Estimates from a network trained on simulations (not first-principles results).

With ML-HSE06 hybrid DFT, we obtain for a sulfur-on-oxygen substitution (S_O) in Ca1 O4 Se1 (I4_1/a) (remark: further charges may be stable) a trap level Et − Ev (0/-) of 4.5 eV. With ML-r2SCAN with HSE06 band edges, we obtain for Se on As's site in Cu6As4S9 (P1) (remark: further charges may be stable) a trap level Et − Ev (0/-) of 0.3 eV. Calculations on the selenium self-interstitial (Se_i) in S2 Se1 Y2 (Immm) with ML-HSE06 hybrid DFT (remark: further charges may be stable) yield a trap level Et − Ev (0/-) of 2.4 eV. Calculations on a sodium-on-terbium antisite defect (Na_Tb) in Na1 Se2 Tb1 (I4_1/amd) with ML-HSE06 hybrid DFT (remark: further charges may be stable; 4f levels left out) yield a trap level Et − Ev (0/-) of 0.2 eV. Calculations on a chromium-on-hafnium substitution (Cr_Hf) in Bi6 Hf1 O16 P2 (C2) with ML-r2SCAN with HSE06 band edges (remark: further charges may be stable) yield a trap level Et − Ev (0/-) of 2.0 eV. Calculations on Mg on Al's site in AuAlTe2 (Ibam) with ML-HSE06 hybrid DFT (remark: further charges may be stable) yield a trap level Et − Ev (0/-) of 0.0 eV. Calculations on an aluminum-on-sulfur antisite defect (Al_S) in Al2 Cs1 Cu1 S4 (Ima2) with ML-DD-RSH-CAM (remark: further charges may be stable) yield a trap level Et − Ev (0/-) of 3.1 eV. Calculations on an antimony-on-tellurium substitution (Sb_Te) in Cd3 Hg1 Te4 (P-43m) with ML-HSE06 hybrid DFT (remark: further charges may be stable) yield a trap level Et − Ev (0/-) of 0.3 eV. Calculations on a lithium-on-zinc substitution (Li_Zn) in Cu2 Se2 Si1 Te2 Zn1 (C2) with ML-r2SCAN with HSE06 band edges (remark: further charges may be stable) yield a trap level Et − Ev (0/-) of 0.0 eV. Calculations on a hydrogen-on-oxygen substitution (H_O) in maricite-type AgMnVO4 with ML-r2SCAN with HSE06 band edges (remark: further charges may be stable) yield a trap level Et − Ev (0/-) of 2.5 eV. With ML-DD-RSH-CAM, we obtain for a vanadium-on-lithium substitution in In3 K1 Li1 Se10 Si3 (P-1) (remark: further charges may be stable) a trap level Et − Ev (0/-) of 2.8 eV. With ML-DD-RSH-CAM, we obtain for Ga on Al's site in AlTaO4 (C2/m) (remark: further charges may be stable) a trap level Et − Ev (0/-) of 6.6 eV.